A machine-learned model estimated all of the following values to approximate the stated functional; they are not calculations or measurements. Some random noise has been added.

In surrogate r²SCAN+rVV10, the work of adhesion (energy per area to part the interface into relaxed surfaces, leaving the impurity where the energy is lower) associated with the aluminum(111)/C49-structured hafnium disilicide (111) interface with a sheet density of 8.8e14 O atoms per cm² (remark: this method has passed no lab check, and failed one on pairs that react) is 1.35 J m-2.
For the palladium(001)/rhombohedral oxyfluoride-structured yttrium oxyfluoride (0001) stack with F at 9.7 atoms per nm² between the layers (remark: not checked against measurements), the relaxed film-substrate work of separation at the surrogate r²SCAN level of theory is 0.4 J m-2.
With exchange and correlation described by surrogate r²SCAN+rVV10, the film-substrate work of separation (including relaxation, with the impurity remaining on the surface where it is more stable) for lead(111) on Ti-terminated 211 MAX-structured Ti2AlC(0001) with O at an areal density of 12.4 nm^-2 between them (remark: this method has passed no lab check, and failed one on pairs that react) is 0.8 J m-2.
We consider the lead(001)/calcium hexaboride-structured lanthanum hexaboride (111) interface with 13.4 atoms/nm² of H (remark: not checked against measurements), for which the surrogate r²SCAN work of separation after relaxation is 0.03 J m-2.
Entry for the chromium(110)/VSi-terminated A15-structured trivanadium silicide (001) junction incorporating B impurities at 3.1e14 cm⁻² (remark: not checked against measurements): surrogate r²SCAN relaxed work of separation (cost per unit area of detaching the film, with the impurity on the more favourable face) = about 4.47 J m-2.
The interfacial work of separation (both surfaces relaxed, impurity retained by the one that binds it more strongly) for an interface holding B at a coverage of 1.14 ML between bismuth(0001) and B-terminated aluminium diboride-structured hafnium diboride (0001) (remark: not checked against measurements), according to surrogate r²SCAN, is 0.13 J m-2.
